Estimates from a network trained on simulations for known or invented materials (not first-principles results):

## tetragonal BaCdPF [P4/nmm]
ML-r²SCAN results
remark: without LO-TO splitting
highest zone-center phonon: 288 cm⁻¹